Estimates, from a fitted model

Table. ML-estimated band gap [eV].
Pb₅Re₃ClO₁₅ is 3.15
Y4InPS9 is 2.26
Na0.85K0.15SbS2 is 1.79
Na₂MnGeS₄ is 2.74
Rb₃Ce₃GaInS₉ is 2.54
EuCdSnSe₄ is 1.93
CuBi(PC3)2 is 1.99
Ca0.24Hg2.76I2O2 is 2.20
Na3Rh0.2Ga0.8Cl6 is 2.85
Tl₀.₁₄Cu₀.₈₆O is 1.24
orthorhombic NdCrTe₃ [#62] is 0.12
Zr2O0.98S0.02N2 is 3.13
Rb₄(GeSe₅)₃ is 1.97
Na₂Ta₁₅O₃₂ is 0.75
Tl2GeSe3 is 1.40
Lu₂Mg₀.₃Ba₀.₇S₄ is 2.67